Estimates, from a fitted model

# ML-estimated highest phonon frequency [meV]; ML-estimated melting point [K]; ML-estimated thermal conductivity κ [W/(m K)]; ML-estimated incompressibility [gigapascals]
GdScW2O9 114 1700 2.65 130
CuO2I [P21/c] 86.0 880 2.68 40
Ga₄Lu₂O₉ 96.5 2100 7.6 180
Ga₁₂Pt₄Y₃ 30.2 1200 16.7 110
AsMg₂O₇P 150 1500 4.20 110
GeTe₄Tl₄ 23.7 690 0.363 18
TbNiO3 72.9 1800 3.34 180
As₂NiS₄ 51.4 830 2.57 29
F₅K₃Mn 52.8 1100 2.04 41
Si₃Te₈ 52.2 760 1.47 17
Dy₂O₇Pb₂ 83.4 1800 1.63 170
CaIr₀.₁₄Pd₀.₈₆O₃ 80.9 1500 4.75 150
MnNi₂O₆Te 86.3 1600 5.5 170
O₂₄Ta₃Tb₁₁ [P1] 101 2500 1.29 150
RuSbZn 31.6 1400 16.2 120
LaRh₀.₇₁Mn₀.₂₉O₃ 79.9 1900 2.50 150